Compound & Symmetry & Functional & Birefringence at 589 nm \\
\hline
LiY3SiS7 & P63 & ML-r2SCAN shifted to the HSE06 gap & 0.020 \\